{"formula": "KTlF4", "sg": "Pbcm", "xc": "ML-r²SCAN with spin–orbit coupling", "linear spin-splitting coefficient for holes [eV Å]": 0.0000}
{"formula": "Cs₄RbNp₃O₁₂", "sg": "Immm", "xc": "ML-r²SCAN with spin–orbit coupling", "linear spin-splitting coefficient for holes [eV Å]": 0.0000}
{"formula": "Y2Se2S", "sg": "Immm", "xc": "ML-r²SCAN with spin–orbit coupling", "linear spin-splitting coefficient for holes [eV Å]": 0.0000}
{"formula": "C₂H₂CdIN₃Se", "sg": "Pbcn", "xc": "ML-r²SCAN with spin–orbit coupling", "linear spin-splitting coefficient for holes [eV Å]": 0.0000}
{"formula": "MnSc₂O₄", "sg": "Fd3̄m", "xc": "ML-r²SCAN with spin–orbit coupling", "linear spin-splitting coefficient for holes [eV Å]": 0.0000}
{"formula": "YAuNiSe₃", "sg": "Pnma", "xc": "ML-r²SCAN with spin–orbit coupling", "linear spin-splitting coefficient for holes [eV Å]": 0.0000}
{"formula": "Rb₄ZnAs₂", "sg": "R3̄m", "xc": "ML-r²SCAN with spin–orbit coupling", "linear spin-splitting coefficient for holes [eV Å]": 0.0000}
{"formula": "C₁₁H₁₁NO₆", "sg": "P1̄", "xc": "ML-r²SCAN with spin–orbit coupling", "linear spin-splitting coefficient for holes [eV Å]": 0.0000}
{"formula": "Tl₈Si₃SnSe₁₂", "sg": "C2/m", "xc": "ML-r²SCAN with spin–orbit coupling", "linear spin-splitting coefficient for holes [eV Å]": 0.0000}
{"formula": "CH2N5K", "sg": "Pnma", "xc": "ML-r²SCAN with spin–orbit coupling", "linear spin-splitting coefficient for holes [eV Å]": 0.0000}
{"formula": "Rb₃K₂AuBi₂", "sg": "R3̄m", "xc": "ML-r²SCAN with spin–orbit coupling", "linear spin-splitting coefficient for holes [eV Å]": 0.0000}
{"formula": "Hg₄GeO₄", "sg": "P1̄", "xc": "ML-r²SCAN with spin–orbit coupling", "linear spin-splitting coefficient for holes [eV Å]": 0.0000}